Estimates for ideal, clean interfaces

We ran estimated r²SCAN+rVV10 on an orthorhombic BaH2(001)/orthorhombic La4O4Se3(100) junction and found that its work per unit area to separate the interface into two free surfaces is 0.72 J m-2.
When Fd-3m MgCu2(110) on P4/mbm Nb3Si2(110) is calculated with estimated r²SCAN+rVV10, the work per unit area to separate the interface into two free surfaces is 3.74 J m-2.
When a cubic LaSe(100)/hexagonal Hf(10-10) junction is calculated with estimated r²SCAN+rVV10, the work per unit area to separate the interface into two free surfaces is 1.8 J m-2.
We ran estimated r²SCAN+rVV10 on R-3m Ti8C5(01-15) on Im-3m Ta(110) and found that its work per unit area to separate the interface into two free surfaces is 3.87 J m-2.
When a cubic ZrIr3(111)/cubic Rb2S(111) junction is calculated with estimated r²SCAN+rVV10 (remark: this method failed a lab check: work of separation), the work per unit area to separate the interface into two free surfaces is 1.1 J m-2.
When a cubic Mo3Ga(100)/monoclinic ScTaO4(11-1) junction is calculated with estimated r²SCAN+rVV10 (remark: this method failed a lab check: work of separation), the work per unit area to separate the interface into two free surfaces is 1.55 J m-2.
When an orthorhombic Nb2C(201)/hexagonal NbN(10-10) junction is calculated with estimated r²SCAN+rVV10, the work per unit area to separate the interface into two free surfaces is 3.52 J m-2.
We ran estimated r²SCAN+rVV10 on the polar orthorhombic hafnia-structured ZrO2(100)–La(001) interface (remark: this method failed a lab check: a work of adhesion's change between two substrates) and found that its reversible work per unit area to separate the interface into two free surfaces is 1.8 J m-2.
We ran estimated r²SCAN+rVV10 on a fcc Pd(111)/cubic SrF2(110) junction (remark: this method failed a lab check: work of separation) and found that its work per unit area to separate the interface into two free surfaces is 0.56 J m-2.
We ran estimated r²SCAN+rVV10 on a tetragonal TiAl3(112)/orthorhombic KAuO2(010) junction (remark: this method failed a lab check: work of separation) and found that its work per unit area to separate the interface into two free surfaces is 0.28 J m-2.
We ran estimated r²SCAN+rVV10 on Be(0001) on W2C(111) (ζ-Fe2N structure) (remark: this method has passed no lab check, and failed one on pairs that react) and found that its reversible work per unit area to separate the interface into two free surfaces is 3.17 J m-2.
We ran estimated r²SCAN+rVV10 on a tetragonal Nb21S8(110)/cubic ZrRu(110) junction and found that its work per unit area to separate the interface into two free surfaces is 3.72 J m-2.
We ran estimated r²SCAN+rVV10 on R-3c InF3(01-12) on P21/c LaTaO4(001) and found that its work per unit area to separate the interface into two free surfaces is 1.2 J m-2.
When a tetragonal GeO2(100)/rhombohedral LiTaO3(11-20) junction is calculated with estimated r²SCAN+rVV10, the work per unit area to separate the interface into two free surfaces is 2.73 J m-2.
We ran estimated r²SCAN+rVV10 on a bcc W(110)/α-Ti2Se(110) junction and found that its work per unit area to separate the interface into two free surfaces is 3.76 J m-2.
When a hexagonal Zr(0001)/monoclinic NdCuS2(001) junction is calculated with estimated r²SCAN+rVV10 (remark: this method failed a lab check: work of separation), the work per unit area to separate the interface into two free surfaces is 2.28 J m-2.
When a monoclinic BiVO4(010)/cubic MnS(100) junction is calculated with estimated r²SCAN+rVV10, the work per unit area to separate the interface into two free surfaces is 1.08 J m-2.
We ran estimated r²SCAN+rVV10 on a rock-salt TbTe(100)/bcc Nb(100) junction and found that its work per unit area to separate the interface into two free surfaces is 1.88 J m-2.
When a trigonal IrGe4(10-11)/C15 NdMg2(100) junction is calculated with estimated r²SCAN+rVV10, the work per unit area to separate the interface into two free surfaces is 2.45 J m-2.
We ran estimated r²SCAN+rVV10 on Ba(110) on Al-ended Nb2AlC(0001) (211 MAX structure) (remark: this method has passed no lab check, and failed one on pairs that react) and found that its reversible work per unit area to separate the interface into two free surfaces is 1.79 J m-2.
When a cubic TaN(100)/hexagonal Tc(0001) junction is calculated with estimated r²SCAN+rVV10, the work per unit area to separate the interface into two free surfaces is 3.85 J m-2.
We ran estimated r²SCAN+rVV10 on an orthorhombic Na2PtO2(011)/rhombohedral Ca2Pt3O8(0001) junction and found that its work per unit area to separate the interface into two free surfaces is 1.52 J m-2.
When a tetragonal TiH2(101)/trigonal Cs2PtC2(11-20) junction is calculated with estimated r²SCAN+rVV10 (remark: this method failed a lab check: work of separation), the work per unit area to separate the interface into two free surfaces is 0.88 J m-2.
When a tetragonal CuAu(001)/hexagonal Ru(10-11) junction is calculated with estimated r²SCAN+rVV10, the work per unit area to separate the interface into two free surfaces is 4.25 J m-2.
We ran estimated r²SCAN+rVV10 on F-43m InAs(110) on I-42d AgInSe2(110) and found that its work per unit area to separate the interface into two free surfaces is 1.1 J m-2.
We ran estimated r²SCAN+rVV10 on a B2 YAg(111)/tetragonal Ba4As2O(101) junction (remark: this method failed a lab check: work of separation) and found that its work per unit area to separate the interface into two free surfaces is 1.34 J m-2.
We ran estimated r²SCAN+rVV10 on C2/m Pt3Si(10-1) on I4/mmm Sr3Ti2O7(001) (remark: this method failed a lab check: work of separation) and found that its work per unit area to separate the interface into two free surfaces is 1.77 J m-2.
We ran estimated r²SCAN+rVV10 on Fm-3m Cu(110) on P21/c La2Si2O7(001) (remark: this method failed a lab check: work of separation) and found that its work per unit area to separate the interface into two free surfaces is 0.89 J m-2.
When a tetragonal TiAl(110)/hexagonal Tc(0001) junction is calculated with estimated r²SCAN+rVV10, the work per unit area to separate the interface into two free surfaces is 4.41 J m-2.
We ran estimated r²SCAN+rVV10 on Pm-3m Ti3InN(111) on P63/mmc Mo2GaC(0001) and found that its work per unit area to separate the interface into two free surfaces is 5.28 J m-2.
When the polar orthorhombic hafnia-structured ZrO2(110)–Al(001) interface is calculated with estimated r²SCAN+rVV10 (remark: this method failed a lab check: a work of adhesion's change between two substrates), the reversible work per unit area to separate the interface into two free surfaces is 1.55 J m-2.
When a fcc Pt(100)/trigonal Pr2O2Se(01-11) junction is calculated with estimated r²SCAN+rVV10 (remark: this method failed a lab check: work of separation), the work per unit area to separate the interface into two free surfaces is 1.93 J m-2.